Surrogate-model predictions

Al2O3 (C2/m), Li on the Al site paired with a Al vacancy carrying total charge -5, θ-phase; ML-predicted HSE06; diffusion barrier: 2.21 eV